Values estimated by a neural network for materials that may not exist (not first-principles results)

CaAs$_{5}$ (space group P2$_{1}$/m); ML-r²SCAN (remark: without LO-TO splitting); highest-frequency Γ mode without LO–TO splitting 278 cm-1
Fr$_{2}$SiBi$_{6}$Te$_{11}$S$_{2}$ (space group R-3m); ML-r²SCAN+rVV10; estimated E$_{gap}$ 0.6 eV
Al$_{2}$V$_{4}$Fe$_{2}$Co$_{2}$O$_{17}$ (space group Pm), for T = 300 K; ML-r²SCAN+U; isotope-pure lattice thermal conductivity (LTC) 6 W m-1 K-1
F-43m TiCoSb(100) on Fm-3m MgS(100); ML-r²SCAN+rVV10 (remark: this method failed a lab check); W$_{sep}$ 1.1 J m-2
Zr$_{20.1}$La$_{17.8}$O$_{52.8}$N$_{9.3}$ glass; ML-r²SCAN+rVV10 (remark: a learned potential made the glass); ρ 5.8 g/cm3
Ti$_{23}$K$_{10}$Si$_{5.4}$O$_{61.7}$ glass; ML-r²SCAN+rVV10 (remark: a learned potential made the glass); ΔE$_{form}$ -3.1 eV atom⁻¹
Pm-3m CoGa(110) on R-3c LaAlO3(11-20); ML-r²SCAN+rVV10 with HSE06 band edges (remark: this method failed a lab check); Schottky barrier to the conduction band 1.6 eV
Ba$_{3}$BP$_{3}$ (space group Pnma), (1 0 1) face, from the bulk band edges; ML-HSE06; valence band maximum below the vacuum level 3.0 eV
CrSb$_{2}$O$_{6}$ (space group P-31m); ML-r²SCAN+U and HSE06; ε$_{s}$ 11
P4/mmm MnAl(001) on I4/mmm Bi2O2Se(103); ML-r²SCAN+rVV10 with HSE06 band edges (remark: this method failed a lab check); Schottky barrier to the conduction band -0.6 eV
tetragonal Ni$_{3}$P(110)/tetragonal SrO$_{2}$(001); ML-r²SCAN+rVV10 with HSE06 band edges (remark: this method failed a lab check); Schottky barrier to the conduction band 3.1 eV
InCu$_{3}$Ir$_{2}$O$_{6}$ (space group R-3m), (10-11) face; ML-r²SCAN+rVV10; surface energy 1.4 J m-2
Al-terminated AlB$_{2}$(0001) covered by Au(001); ML-r²SCAN+rVV10 (remark: this method failed a lab check); W$_{sep}$ 2.8 J m-2
Hf$_{19.3}$Y$_{18}$Si$_{3.7}$O$_{31.3}$N$_{27.7}$ glass; ML-r²SCAN+rVV10 (remark: a learned potential made the glass); ΔE$_{form}$ -2.7 eV atom⁻¹
BaCrHfO$_{6}$ (space group P-1); ML-r²SCAN; hole eff. mass 4 m_e
Ni$_{2}$P/c-BN(110) metal-semiconductor junction; ML-r²SCAN with HSE06 band edges (remark: this method failed a lab check); Schottky barrier to the conduction band 2.9 eV